Surrogate-model predictions (not simulated directly).

[ML-r2SCAN+rVV10] Rb3GdHo2Te6 (C2/m), Gd and Ho on each other's sites, charge: 0: formation energy of a close antisite pair = -0.05 eV
[ML-HSE06] CuAg3Au2 (P-1): estimated bandgap energy = 0.00 eV
[ML-HSE06] InGaSn2P4 (I-4): estimated bandgap energy = 0.66 eV
[ML-r2SCAN] In2NiIr2P (Cmcm), neutral vacancy on the In sublattice, In-rich chemical potentials: E_form = 2.19 eV
[an ML model of the study of a defect (r2SCAN, against HSE06's band edges)] Zr4O5N2 (Cm), Zr vacancy (remark: further charges may be stable): defect formation energy E_f (EF at midgap, most favorable chemical potentials) = 6.11 eV
[ML-r2SCAN] ordered LiGa0.5Al0.5O2 (Pmn2_1): me* = 0.45 m₀
[ML-r2SCAN+rVV10] calcium(111) bonded to alumina(01−12) (corundum structure) (remark: this method failed a lab check): interfacial cleavage energy = 1.46 J/m^2
[ML-r2SCAN+rVV10] Na(O2)2 (P1) (remark: without LO-TO splitting): maximum zone-center phonon frequency (no LO-TO splitting) = 1413 1/cm
[ML-HSE06] CrAsS (Pca2_1), F on the S site (remark: further charges may be stable): E(+/0) - E_VBM = 1.00 eV
[ML-r2SCAN+U] Tl3Mn3Ti2O10 (P-1), neutral O vacancy, O-rich: E_form = 3.52 eV
[ML-r2SCAN+U] CeAl2AmO6 (Imm2): bulk elastic modulus = 204 GPa
[ML-r2SCAN] (0001)-oriented Sc4TiTaMo4C10 surface (P-3m1): surface energy γ = 2.78 J/m^2
[ML-r2SCAN+rVV10] amorphous Zr84B16 oxynitride with 55% N (remark: a learned potential made the glass): material density = 5.27 g/cm3
[ML-r2SCAN] amorphous 55.3SiO2·38.3HfO2·6.4Ta2O5 (remark: a learned potential made the glass): total dielectric constant (electronic + ionic) = 8.4
[ML-r2SCAN] BaSr2MgSi2O8 (P-3m1), neutral vacancy on the Si sublattice, Si-rich chemical potentials: E_form = 13.43 eV
[ML-r2SCAN+rVV10 with HSE06 band edges] monoclinic zirconium triselenide (001) on top of cubic calcium oxide (100), fit 2: VBO (ZrSe3 − CaO) = 0.07 eV
[ML-r2SCAN+rVV10] C14H8N2O4 (Pc): bulk elastic modulus = 16.1 GPa
[ML-r2SCAN] (001)-oriented SmAg2Ge2 surface (I4/mmm): E_vac − EF = 3.88 eV
[ML-r2SCAN+U+rVV10] CdMg2O3 (P4/nmm): bulk elastic modulus = 160 GPa
[ML-r2SCAN] YZr12Ga2S24 (Pmm2): enthalpy of formation = -1.76 eV atom⁻¹
[ML-r2SCAN] gallium nitride (10-10)/VCoSi interface: interfacial energy γ = 2.47 J/m^2
[ML-r2SCAN] (110)-oriented MgGa surface (I4_1/a): surface energy γ = 0.71 J/m^2
[ML-r2SCAN] (101)-oriented Hf2ReCu3 surface (Pmmn): E_vac − EF = 3.88 eV
[ML-r2SCAN with HSE06 band edges] Ta on 3C-SiC(110) (remark: this method failed a lab check): electron barrier height = 0.33 eV
[ML-r2SCAN] amorphous Hf63La24Sr13 oxide (remark: a learned potential made the glass): total dielectric constant (electronic + ionic) = 19.4
[ML-r2SCAN] Rb7K5O6 (Amm2): ion-clamped dielectric constant = 3.16
[ML-r2SCAN with HSE06's shift] amorphous 66.2TeO2·25.3Ta2O5·4.5Ga2O3·3.9TiO2 (remark: a learned potential made the glass; this method failed a lab check): estimated Tauc gap = 3.91 eV
[ML-r2SCAN] CuGa2Au3 (P6/mmm): free-carrier plasma frequency = 6.90 eV
[ML-r2SCAN+U and HSE06] CoCaVO4 (Cmcm): ion-clamped dielectric constant = 4.22
[ML-r2SCAN+rVV10] C22H20N6O10Zn (P-1): estimated bandgap energy = 2.54 eV
[ML-r2SCAN+rVV10] gold(111) bonded to germanium dioxide (110) (rutile structure) (remark: this method failed a lab check): interfacial cleavage energy = 0.73 J/m^2
[ML-r2SCAN] Sc3Ti6In2N6 (P3m1): estimated bandgap energy = 0.00 eV